Learned estimates of DFT results for materials that may not exist.

According to ML-DFT-r2SCAN, Sr₆MgAl₆HfO₁₈ [P2₁] has a CBM effective mass of 0.46 mₑ.
At the ML-r2SCAN+rVV10 level, C₈H₈CaO₈ [P-1] shows a CBM effective mass of 6.1 mₑ.
According to ML-DFT-r2SCAN, (CH₃F)₂(Cl₂) [P2₁/c] has a CBM effective mass of 1.53 mₑ.
According to ML-DFT-r2SCAN, Pr2O3 [R-3c] has a CBM effective mass of 0.56 mₑ.
At the ML-DFT-r2SCAN level, Cs₂CaNb₃O₁₂ [P-1] shows a CBM effective mass of 16.1 mₑ.
According to ML-DFT-r2SCAN, TlBrO₄ [Pnma] has a CBM effective mass of 0.97 mₑ.
According to ML-DFT-r2SCAN, CsVCrO₄ [Cmcm] has a CBM effective mass of 4.5 mₑ.
At the ML-r2SCAN+U level, MgAu2O4 [I41/a] shows a CBM effective mass of 2.24 mₑ.
According to ML-DFT-r2SCAN, Sr₅V₆CuGe₂B₂O₂₄ [P3] has a CBM effective mass of 6.5 mₑ.
At the ML-DFT-r2SCAN level, BaK₂V₂O₇ [Pnma] shows a CBM effective mass of 10.7 mₑ.
According to ML-r2SCAN+rVV10, Mn₂Bi₂SbAsS₈ [P-1] has a CBM effective mass of 0.60 mₑ.
At the ML-DFT-r2SCAN level, Li3Nb3TeO12 [R3] shows a CBM effective mass of 1.40 mₑ.
At the ML-r2SCAN+rVV10 level, C13H11I2NO [P-1] shows a CBM effective mass of 4.8 mₑ.
At the ML-r2SCAN+rVV10 level, FrNaPaGa4S9 [P-1] shows a CBM effective mass of 5.7 mₑ.
According to ML-r2SCAN+rVV10, without spin-orbit coupling, Ba₂LaInSe₅ [Cmc2₁] has a CBM effective mass of 0.28 mₑ.
At the ML-r2SCAN+rVV10 level, MgAl₂O₂S₂ [R-3m] shows a CBM effective mass of 0.48 mₑ.
At the ML-DFT-r2SCAN level, CsRb₃Cd₂Pb₂ [Pm] shows a CBM effective mass of 0.59 mₑ.
At the ML-DFT-r2SCAN level, SrMg₄ZnCu₄Se₄O₄ [P-1] shows a CBM effective mass of 0.243 mₑ.
According to ML-DFT-r2SCAN, RbCuS2 [Pnnm] has a CBM effective mass of 1.04 mₑ.
According to ML-DFT-r2SCAN, KNiF₄ [C2/c] has a CBM effective mass of 6.1 mₑ.
At the ML-DFT-r2SCAN level, CsMn(SCN)₃ [P2₁/c] shows a CBM effective mass of 9.3 mₑ.
At the ML-DFT-r2SCAN level, Sr₆(O₂)₇ [P2₁/c] shows a CBM effective mass of 3.7 mₑ.
At the ML-DFT-r2SCAN level, Fr₄LiGa₄As₁₂H₃O₄₀ [P1] shows a CBM effective mass of 0.48 mₑ.
At the ML-r2SCAN+U+rVV10 level, V₂HF₇ [Cm] shows a CBM effective mass of 14.3 mₑ.
At the ML-DFT-r2SCAN level, K5(NO4)F2 [Amm2] shows a CBM effective mass of 1.58 mₑ.
At the ML-r2SCAN+rVV10 level, RbLa₂CuTe₃S [Cmcm] shows a CBM effective mass of 0.58 mₑ.
At the ML-r2SCAN+U level, Ra₂CoNpO₆ [P2₁/c] shows a CBM effective mass of 17.0 mₑ.
At the ML-DFT-r2SCAN level, Na₃VSe₄ [P2₁2₁2₁] shows a CBM effective mass of 3.3 mₑ.
According to ML-DFT-r2SCAN, MnV₂O₄ [I4₁/amd] has a CBM effective mass of 3.5 mₑ.
At the ML-r2SCAN+rVV10 level, Rb₈NaLi₇Pb₈O₂₄ [P1] shows a CBM effective mass of 0.53 mₑ.
At the ML-r2SCAN+rVV10 level, Ag₅Nb₂S₄Cl₉ [Immm] shows a CBM effective mass of 3.5 mₑ.
At the ML-DFT-r2SCAN level, K2ZrSiO5 [P21/c] shows a CBM effective mass of 1.33 mₑ.